Machine-learning estimates for real and hypothetical materials

Compound	Symmetry	System	Functional	Remark	Result
iron-silicon-phosphorus-tellurium glass (26 at.% Fe, 4 at.% Si, 41 at.% P and 29 at.% Te)	-	-	ML-r²SCAN+rVV10	a learned potential made the glass	density 5.00 g/cm³
Al₅Si₂O₁₀	P2₁/c, No. 14	-	ML-r²SCAN+U	-	hole mass 3.7 m_e
β-AlₓIn₁₋ₓGaO₃ (x = 0.5)/β-(AlₓGa₁₋ₓ)₂O₃ (x = 0.25) heterostructure, strained to β-Ga₂O₃ (001)	-	-	an ML model of a dielectric-dependent hybrid + spin-orbit coupling	this method failed a lab check	electron barrier from the first layer into the second 0.41 eV
Ba₂In₂O₅	C2/m, No. 12	point defect Oᵢ	ML-r²SCAN with HSE06 band edges	further charges may be stable	transition level above valence band (0/-1) 1.59 eV
LaMnVO₆	Pna2₁, No. 33	(210) surface	ML-DFT-r2SCAN	-	ionization energy 6.31 eV
Hg₂CdS₃	Cc, No. 9	(331̄) surface	ML-r²SCAN+rVV10	-	surface energy 0.43 J/m²
GeC	R3m, No. 160	-	ML-HSE06+D3	-	formation energy 0.15 eV per atom
Ca₅Y₅Tl₄B₁₆	R3̄m, No. 166	-	ML-r²SCAN+rVV10	-	shear modulus 61 GPa
Hf₇WN₈	Fm3̄m, No. 225	(100) surface	ML-DFT-r2SCAN	-	surface energy 1.62 J/m²
NaY₂S₃	P6₃/mmc, No. 194	-	ML-DFT-r2SCAN	without LO-TO splitting	highest zone-center phonon 306 cm⁻¹
bilayer Cr₃S₄	-	-	ML-r²SCAN+rVV10	this method failed a lab check	work of separation 0.366 J/m²
ZrNbBi	I4/mmm, No. 139	-	ML-DFT-r2SCAN	-	bulk modulus 98 GPa
Ti2Al3Mg	P63/mmc	(10-12) surface	ML-DFT-r2SCAN	-	work function 3.95 eV
CuSn₇Bi₈O₃₂	Cm, No. 8	-	ML-r²SCAN+U	-	formation energy -1.39 eV per atom
Mg2SiS4	Pnma	interstitial Si	ML-r²SCAN with HSE06 band edges	further charges may be stable	transition level above valence band (0/-1) 2.91 eV
non-crystalline copper-niobium-silicon (49 at.% Cu, 16 at.% Nb and 35 at.% Si)	-	-	ML-DFT-r2SCAN	a learned potential made the glass	formation energy -0.09 eV/atom